Estimated by a model fitted to DFT

According to ML-predicted r2SCAN+rVV10, ScCl3(0001) with a tetragonal MoO2(101) overlayer (remark: this method failed a lab check: work of separation) has a W_sep of 0.36 J/m2. At the ML-predicted r2SCAN+rVV10 level, NaCl(001) covered by AgMg(110) (remark: this method failed a lab check: a work of adhesion's change between two substrates) shows a W_sep of 0.32 J/m2. According to ML-predicted r2SCAN+rVV10, Pmmn Cu3Al(100) on R-3m KNdTe2(0001) (remark: this method failed a lab check: work of separation) has a W_sep of 0.37 J/m2. At the ML-predicted r2SCAN+rVV10 level, wurtzite CuI(11-20) with a TaO2(110) overlayer (remark: this method failed a lab check: work of separation) shows a W_sep of 0.46 J/m2. At the ML-predicted r2SCAN+rVV10 level, R-3m B13C2(01-15) on Pm-3m NdHg(111) shows a W_sep of 3.05 J/m2. According to ML-predicted r2SCAN+rVV10, Nb2O5(100) with a CoSi2(111) overlayer (remark: this method failed a lab check: work of separation) has a W_sep of 1.01 J/m2. According to ML-predicted r2SCAN+rVV10, Zn(0001) on IrSi(011) (MnP structure) (remark: this method has passed no lab check, and failed one on pairs that react) has a W_sep of 1.99 J/m2. According to ML-predicted r2SCAN+rVV10, CsF(100) with a Ti(0001) overlayer (remark: this method failed a lab check: work of separation) has a W_sep of 0.7 J/m2.